Estimated by a model fitted to DFT

Formula & Space group & Case & Functional & Result \\
\hline
zinc-blende InP & No. 216 & Ca replacing In next to Al replacing In & ML-estimated HSE06 & binding energy (positive if they attract) (between neutral defects) 0.03 eV \\
zircon-type HfSiO4 & - & N interstitial next to P replacing Hf & surrogate HSE06 & binding energy (positive if they attract) (Fermi level at mid-gap) 2.19 eV \\
CuAu-I ordered InGaAs2 & P-4m2 & C on As's site next to Li on Ga's site, an ordered alloy & ML-estimated HSE06 & binding energy (positive if they attract) (C_As(-1) + Li_Ga(0) + h⁺ → C_As–Li_Ga(0)) 0.33 eV \\
ceria (CeO2) & - & O monovacancy next to P replacing O & ML-estimated HSE06 & binding energy (positive if they attract) (Fermi level at mid-gap) 0.27 eV \\
BN & No. 216 & Cl replacing N next to C replacing N & ML-HSE06 & binding energy (positive if they attract) (C_N(-1) + Cl_N(0) → C_N–Cl_N(-1)) 0.41 eV \\
beta-Ga2O3 & C2/m & Cl on O's site next to interstitial N & estimated HSE06 & binding energy (positive if they attract) (Cl_O(+1) + N_i(-1) → Cl_O–N_i(0)) 0.6 eV \\
tetragonal SrTiO3 & - & P replacing Ti next to C replacing Sr & estimated HSE06 & binding energy (positive if they attract) (C_Sr(0) + P_Ti(+1) → C_Sr–P_Ti(+1)) 0.53 eV \\
α-Al2O3 & R-3c & Li on Al's site next to Sn on Al's site & ML-predicted HSE06 & binding energy (positive if they attract) (Li_Al(-1) + Sn_Al(+1) → Li_Al–Sn_Al(0)) 0.8 eV \\
InGaZnO4 & No. 10 & Fe interstitial next to the F interstitial, ordered alloy & ML-predicted HSE06 & binding energy (positive if they attract) (between neutral defects) 2.76 eV \\
low quartz (SiO2) & - & C interstitial next to Re replacing Si & estimated HSE06 & binding energy (positive if they attract) (Re_Si(+1) + C_i(+1) → Re_Si–C_i(+2)) 0.15 eV \\
2H-MoS2 & P63/mmc & B on Mo's site next to Ti on Mo's site & estimated HSE06 & binding energy (positive if they attract) (Fermi level at the valence band's top) 0.56 eV \\
rock-salt MgO & - & La replacing Mg next to Cl replacing O & ML-estimated HSE06 & binding energy (positive if they attract) (Cl_O(+1) + La_Mg(+1) + e⁻ → Cl_O–La_Mg(+1)) -0.19 eV \\